A fitted model's guesses for possibly hypothetical materials (not calculations)

amorphous Si32.4Ca5.8Al3.3O24N34.5
functional: ML-r2SCAN+rVV10
remark: a learned potential made the glass
formation energy relative to the pure elements: -1.89 eV per atom

amorphous Fe32P40Ni28
functional: ML-r²SCAN
remark: a learned potential made the glass
formation energy relative to the pure elements: -0.23 eV per atom

amorphous Y96N4 at 2.297 g/cm³
functional: ML-r2SCAN+rVV10
remark: a learned potential made the glass
formation energy relative to the pure elements: 0.00 eV per atom

amorphous Ti76Cu17B7 oxide
functional: ML-r2SCAN+rVV10
remark: a learned potential made the glass
formation energy relative to the pure elements: -2.99 eV per atom

amorphous Y66Zr34 oxynitride with 16% N
functional: ML-r2SCAN+rVV10
remark: a learned potential made the glass
formation energy relative to the pure elements: -3.42 eV per atom

amorphous Ge30Se59Te11
functional: ML-r2SCAN+rVV10
remark: a learned potential made the glass
formation energy relative to the pure elements: -0.15 eV per atom

amorphous iron-tantalum-phosphorus (47 at.% Fe, 11 at.% Ta and 42 at.% P)
functional: ML-r²SCAN
remark: a learned potential made the glass
formation energy relative to the pure elements: -0.24 eV per atom

amorphous Ca69Hf24La7 oxide
functional: ML-r2SCAN+rVV10
remark: a learned potential made the glass
formation energy relative to the pure elements: -3.33 eV per atom